Estimates, from a fitted model

# ML-estimated band gap energy [eV]; ML-estimated Debye temperature [kelvin]; ML-estimated total thermal conductivity [W/(m K)]; ML-estimated polycrystalline bulk modulus [GPa]; ML-estimated Youngs modulus [GPa]
monoclinic BaNaFe5O9 [P21/c, No. 14]: 1.95 420 3.4 110 108
KNiPbO4: 1.06 260 2.3 59 63
Cl2Cr0.1Mn0.9: 4.29 220 1.9 24 29.7
La5Cu5.58Ni0.75S7O4: 1.74 300 1.4 80 105
CsVCoO4: 2.03 280 1.7 39 52
HgNi2SiTe4: 0.56 160 1.5 44 48.5
Ca5Sn1.96As6Si0.04 [Pbam]: 0.72 290 1.4 52 73
KVSe2O7: 2.73 300 1.4 29 46.9
ScK0.1Tl0.9S2: 1.57 260 1.3 53 75
Sr0.94Ba0.06La4Ti4O15: 3.85 490 1.6 160 208
K2TiSi2.34Ge3.66O15 [P-1]: 3.79 490 2.2 80 121
Ba2MgSnO4: 3.13 290 1.6 70 94
NdSbSiO6: 4.93 510 5.4 150 190
Tm4Tl3CrS9: 1.47 220 0.9 56 72
CdAg2GeO4: 1.90 200 1.5 90 36.7
RbYSc2Se5: 1.56 240 1.3 44 65
V0.95P0.05S3: 1.06 270 3.2 29 42.3
H8IrS4C2Cl2O2: 2.93 200 1.3 11 14.9
KHgSbTe3: 0.99 120 0.42 19 25.1
Cs3Na0.92Ag0.08Mo2O8: 4.04 220 1.0 29 33.8
CsTi0.17W1.83O6: 3.24 290 1.6 79 103
Ce8Sb2Te15: 0.71 200 0.70 50 65
RbF0.96Cl0.04O4: 2.33 180 1.0 14 14.7
Zn0.93Ga0.07As0.01Se0.99: 2.49 270 6.3 63 74